These calculated values have been blurred a little, so none is exact

Q: What does approximate HSE06 give for P replacing a Si atom beside O on the C site in 3C-SiC?
A: The position of the +3/+2 level above the VBM is 0.4 eV.

Q: What does approximate HSE06 give for Al on Hf's site next to interstitial Li in monoclinic HfO2 (space group P21/c)?
A: The thermodynamic +1/0 level above the valence band is 0.63 eV.

Task: estimate the approximate HSE06 result for the Cl_O-V_Zr complex in monoclinic ZrO2 (space group P21/c) (remark: Cl_O–v_Zr can rearrange into a lower defect; v_Zr can rearrange into a lower defect).
Answer: binding energy of the -3 complex 3.19 eV

Q: What does approximate r2SCAN give for the +3 state of In_int in La2O3 (space group P-3m1) (hexagonal) (remark: The lowest form's or the saddle's largest moves, in the smaller cell and then in HSE06, add up to over 0.8 Å, so HSE06's value is less sure)?
A: The activation energy for migration (within the (0 0 1) plane) is 1.63 eV.

Q: What does approximate HSE06 give for Sc on Al's site next to Zr on Al's site in wurtzite AlN?
A: The binding energy (attraction positive) for Sc_Al(0) + Zr_Al(+1) → Sc_Al–Zr_Al(+1) is 0.2 eV.

Q: What does approximate r2SCAN give for diffusing Ti interstitials [+4] in LaAlO3 (space group R-3c) (rhombohedral) (remark: In r2SCAN a form with the displaced host atom further from the guest, or the host further rearranged, lies up to 0.3 eV below the lowest compact form)?
A: The migration enthalpy (in all three dimensions) is 2.54 eV.

Task: estimate the approximate HSE06 result for Zn on Si's site next to interstitial Na in diamond cubic Si.
Answer: binding energy (positive if they attract) (Zn_Si(-1) + Na_i(+1) → Zn_Si–Na_i(0)) 0.93 eV

Task: estimate the approximate HSE06 result for Si on Al's site next to a vacancy of O in θ-Al2O3 (remark: Si_Al–v_O(-4) can rearrange into a lower defect; some electrons of Si_Al–v_O(-4) may be the host's own; Si_Al–v_O(-4) may not be converged).
Answer: pair binding energy (Si_Al(-1) + v_O(-1) + 2 e⁻ → Si_Al–v_O(-4)) 1.78 eV